Crystal  Space group  System  Theory  Formation enthalpy [eV]
Sr13Nd3Ga8Ta8O48  F-43m, no. 216  neutral oxygen vacancy (V_O), O-rich limit  ML-DFT-r2SCAN  5.2